Approximate values: calculated results with some random noise added.

Note on Si-site Mg complexed with the C self-interstitial (Mg_Si–C_i) in 4H-SiC (remark: Mg_Si–C_i can rearrange into a lower defect): pairing energy (energy cost of separating the pair) for Mg_Si⁻ + C_i⁺ → (Mg_Si–C_i)⁰ with approximate HSE06 hybrid DFT is 3.0 eV.
Based on approximate r2SCAN meta-GGA, the pairing energy (energy cost of separating the pair) for Mg_Ga⁻ + Mg_Ga⁻ → (Mg_Ga–Mg_Ga)²⁻ for Ga-site Mg complexed with Ga-site Mg (Mg_Ga–Mg_Ga) in GaAs is estimated at about 0.05 eV.
We report the approximate HSE06 hybrid DFT pairing energy (energy cost of separating the pair) for EF = Ev + Eg/2 for Hf on Ga's site next to In on Ga's site in β-Ga2O3 (C2/m) as 0.11 eV.
With the approximate HSE06 hybrid DFT functional, the pairing energy (energy cost of separating the pair) for n-type limit, EF = Ec for a substitutional Al dopant complexed with a substitutional Al dopant (Al_C–Al_C) in diamond (C) works out to -3.89 eV.
According to approximate r2SCAN meta-GGA, the pairing energy (energy cost of separating the pair) for In_Cd⁺ + V_Te²⁺ → (In_Cd–V_Te)³⁺ for Cd-site In complexed with the Te vacancy (In_Cd–V_Te) in CdTe equals -0.7 eV.
For Mg-site B complexed with Mg-site B (B_Mg–B_Mg) in MgO, approximate PBE0 gives the pairing energy (energy cost of separating the pair) for B_Mg⁻ + B_Mg⁰ → (B_Mg–B_Mg)⁻ as about 4.6 eV.
Approximate r2SCAN meta-GGA predicts the pairing energy (energy cost of separating the pair) for Al_Zr⁰ + Ca_Zr⁰ → (Al_Zr–Ca_Zr)⁰ for Zr-site Al complexed with Zr-site Ca (Al_Zr–Ca_Zr) in monoclinic ZrO2 (remark: the host may rearrange around Al_Zr–Ca_Zr(0); the host may rearrange around Ca_Zr(0)) to be 0.76 eV.
Turning to S on O's site next to W on Hf's site in monoclinic HfO2 (P21/c) (remark: a level of S_O–W_Hf may be missing), the approximate HSE06 hybrid DFT pairing energy (energy cost of separating the pair) for S_O²⁺ + W_Hf²⁺ → (S_O–W_Hf)⁴⁺ amounts to about -0.82 eV.
The value we adopt for the approximate HSE06 hybrid DFT pairing energy (energy cost of separating the pair) for Fermi level at the host's own trapped hole's level of Ti-site Nb complexed with a H interstitial defect (Nb_Ti–H_i) in anatase TiO2 is 0.0 eV.
